These calculated values have been blurred a little, so none is exact

| Compound | System | Functional | Result |
|---|---|---|---|
| polar orthorhombic HfO2 | nearest-neighbour pair of a single O interstitial and a single Zr atom replacing Hf | approximate HSE06 | binding energy of the pair in charge state 0 0.01 eV |
| monoclinic ZrO2 | Si_Zr-Ti_Zr complex | approximate HSE06 | binding energy in the neutral charge state 0.24 eV |
| α-Al2O3 | C on Al's site next to La on Al's site | approximate HSE06 | binding energy (positive if they attract) (C_Al(-1) + La_Al(0) → C_Al–La_Al(-1)) 0.9 eV |